Machine-learning estimates, not calculations

estimated DFT-HSE06 predicts that diffusion of the Ta_{Ge}-V_{Ge} complex in Ge (doubly positive) has a migration barrier of 1.73 eV.
surrogate DFT-r2SCAN predicts that diffusion of the La_{Ga}-V_{Ga} complex in β-Ga2O3 in C2/m (triply negative) has a migration barrier of 2.45 eV.
surrogate DFT-r2SCAN predicts that Pd diffusing interstitially in tetragonal ZrO2 in P4_2/nmc (net charge 0) has a migration barrier of 1.41 eV.
ML-estimated DFT-r2SCAN gives diffusion of the Sn_{Si}-V_{Si} complex in 4H-SiC in P6_3mc (singly positive) a migration barrier of 5.2 eV.